Surrogate-model predictions (not calculations)

[ML-r2SCAN with HSE06 band edges] NbMg2LaN4 in Pmn21, orthorhombic, H in an interstitial position (H(i)), in the growth limit that most favours this defect (remark: further charges may be stable): defect formation energy with E_F halfway between the VBM and CBM = 0.86 eV
[an ML model of the study of a defect (r2SCAN, against HSE06's band edges)] Ge in Fd-3m, As on Ge's site (remark: further charges may be stable): defect formation energy at mid-gap under the most favorable growth conditions = 0.41 eV
[ML-r2SCAN+rVV10 with HSE06 band edges] Al2Zn4Ga6Ag2Se9 in Pnnm, Ag on Zn's site, in the growth that favours it most (remark: further charges may be stable): defect formation energy with E_F halfway between the VBM and CBM = 0.16 eV
[ML-r2SCAN with HSE06 band edges] BiCa3N in Pm-3m, cubic, Bi self-interstitial (Bi(i)), in the growth limit that most favours this defect (remark: further charges may be stable): defect formation energy with E_F halfway between the VBM and CBM = 5.11 eV
[ML-r2SCAN+rVV10 with HSE06 band edges] kesterite-type ZnCu2GeTe4, vacancy on the Zn sublattice (V(Zn)), in the growth limit that most favours this defect (remark: further charges may be stable): defect formation energy with E_F halfway between the VBM and CBM = 0.55 eV
[ML-r2SCAN with HSE06 band edges] CdSiAs2 in I-42d, tetragonal, Si-site B (B(Si)), in the growth limit that most favours this defect (remark: further charges may be stable): defect formation energy with E_F halfway between the VBM and CBM = 1.06 eV
[ML-r2SCAN with HSE06 band edges] SbF3 in P4/nmm, C on Sb's site, in the growth that favours it most (remark: further charges may be stable): defect formation energy with E_F halfway between the VBM and CBM = 2.66 eV
[ML-r2SCAN with HSE06 band edges] LaF3 in P63/m, Tm on La's site, in the growth that favours it most (remark: further charges may be stable): defect formation energy with E_F halfway between the VBM and CBM = 0.33 eV